C2 Co1 Ti4 in Cmcm was studied in ML-DFT-r2SCAN, where its theoretical density equals 5.28 g cm⁻³. V3O4 in P-3 was studied in ML-DFT-r2SCAN, where its plasmonic quality factor −ε_1/ε_2 at 633 nm equals 0.00.